Estimates for ideal, clean interfaces

orthorhombic TlAgTe (001)/rhombohedral MgTiO3 (0001) junction; ML-r2SCAN+rVV10; ideal work of separation (W_sep): 0.6 J/m²
cubic ScPt (110)/fluorite-type NiSi2 (111) junction; ML-r2SCAN+rVV10; ideal work of separation (W_sep): 2.8 J/m²
hexagonal NbSe2 (0001)/B27-TiB (001) junction; ML-r2SCAN+rVV10; ideal work of separation (W_sep): 2.3 J/m²
cubic Li3Sb (111)/trigonal GaPO4 (0001) junction; ML-r2SCAN+rVV10; ideal work of separation (W_sep): 2.6 J/m²
Fd-3m PrPt2(110) on Pnma GdScO3(100); ML-r2SCAN+rVV10 (remark: this method failed a lab check: work of separation); ideal work of separation (W_sep): 2 J/m²
orthorhombic ScGe (001)/bcc Na (110) junction; ML-r2SCAN+rVV10; ideal work of separation (W_sep): 0.8 J/m²
film of Ag (001) on MoN-terminated MoN (11−20) (δ-MoN type); ML-r2SCAN+rVV10 (remark: this method has passed no lab check, and failed one on pairs that react); separation work: 2.2 J/m²
orthorhombic InGaN2 (100) [wurtzite (11-20)]/rhombohedral B6As (01-12) junction; ML-r2SCAN+rVV10; ideal work of separation (W_sep): 3.3 J/m²
Ni(001) on CaTiO3(001) (orthorhombic perovskite structure); ML-r2SCAN+rVV10 (remark: this method failed a lab check: a work of adhesion's change between two substrates); separation work: 1.6 J/m²
cubic ScAs (100)/tetragonal TiAl3 (001) junction; ML-r2SCAN+rVV10; ideal work of separation (W_sep): 2.5 J/m²
WC-type MoP (10-11)/orthorhombic CaCl2 (100) junction; ML-r2SCAN+rVV10 (remark: this method failed a lab check: work of separation); ideal work of separation (W_sep): 0.8 J/m²
P63/mmc NiSb(0001) on R-3m YOF(0001); ML-r2SCAN+rVV10 (remark: this method failed a lab check: work of separation); ideal work of separation (W_sep): 1.1 J/m²
orthorhombic Ti6Ge5 (011)/hexagonal Sc5Ge3 (10-11) junction; ML-r2SCAN+rVV10; ideal work of separation (W_sep): 2.7 J/m²
rhombohedral AgScO2 (01-12)/cubic KBr (100) junction; ML-r2SCAN+rVV10; ideal work of separation (W_sep): 0.4 J/m²
CsCl-type YbIn (110)/hexagonal GaN (11-20) junction; ML-r2SCAN+rVV10 (remark: this method failed a lab check: work of separation); ideal work of separation (W_sep): 1.7 J/m²
Fm-3m LiBr(110) on F-43m NdPdBi(110); ML-r2SCAN+rVV10; ideal work of separation (W_sep): 0.6 J/m²
orthorhombic Ni2Ge (100)/body-centered tetragonal In (110) junction; ML-r2SCAN+rVV10; ideal work of separation (W_sep): 2 J/m²
body-centered tetragonal In (101)/cubic NaF (100) junction; ML-r2SCAN+rVV10 (remark: this method failed a lab check: work of separation); ideal work of separation (W_sep): 0.3 J/m²
trigonal Li2ZrF6 (10-10)/cubic CsPbF3 (100) junction; ML-r2SCAN+rVV10; ideal work of separation (W_sep): 0.7 J/m²
tetragonal Sr4As2O (001)/cubic Na2Se (110) junction; ML-r2SCAN+rVV10; ideal work of separation (W_sep): 0.6 J/m²
cubic ScN (100)/tetragonal LaOF (001) junction; ML-r2SCAN+rVV10; ideal work of separation (W_sep): 0.9 J/m²
hexagonal Re (10-11)/D022 NbGa3 (001) junction; ML-r2SCAN+rVV10; ideal work of separation (W_sep): 4.8 J/m²
orthorhombic FeP2 (101)/tetragonal KN3 (112) junction; ML-r2SCAN+rVV10; ideal work of separation (W_sep): 0.5 J/m²
P63/mmc Ru(10-11) on I4/mmm NbPd3(001); ML-r2SCAN+rVV10; ideal work of separation (W_sep): 5.7 J/m²
monoclinic TaS3 (10-1)/monoclinic TiS3 (001) junction; ML-r2SCAN+rVV10 (remark: this method failed a lab check: work of separation); ideal work of separation (W_sep): 0.3 J/m²
trirutile MgSb2O6 (001)/scheelite-type ZrGeO4 (001) junction; ML-r2SCAN+rVV10; ideal work of separation (W_sep): 3 J/m²